Machine-learning estimates, not calculations

{"formula": "2H-tungsten disulphide", "sg": "P6₃/mmc, No. 194", "case": "Cu replacing W adjacent to Ta replacing W (Cu_{W}–Ta_{W})", "xc": "estimated HSE06", "pairing energy (positive if bound) for Cu_{W}⁻ + Ta_{W}⁻ → (Cu_{W}-Ta_{W})²⁻ [eV]": -0.28}
{"formula": "wurtzite zinc(II) oxide", "case": "Be interstitial defect adjacent to a F interstitial defect (Beᵢ–Fᵢ)", "xc": "surrogate HSE06", "pairing energy (positive if bound) for n-type limit, E_F = E_c [eV]": 1.57}